Surrogate-model predictions

We ran estimated HSE06 on the 1NN complex of the Y-on-Ga substitution with the Li_Ga substitutional defect in β-Ga2O3 and found that its fixed-charge binding energy (q = +1) is 0.52 eV. When interstitial Cr next to a single H interstitial in h-BN [P63/mmc] is calculated with surrogate HSE06, the binding energy associated with Cr_i(0) + H_i(-1) → Cr_i–H_i(-1) is 0.98 eV.